# Learned estimates of DFT results for known or invented materials

1. Al2InPS3 (Cmc21): ML-r²SCAN electronic permittivity by r2SCAN 5.60
2. Gd5O12Ru2 (C2/m), paired Gd-on-Ru and Ru-on-Gd antisites, charge: 0: ML-r²SCAN energy to exchange two nearby atoms 3.33 eV
3. LaN2NbO3Ti (C2), (10-1) slab: ML-r2SCAN+rVV10 ionization energy 5.29 eV
4. Cr4K6O21W2 (P-1): ML-r²SCAN shear modulus 11.7 GPa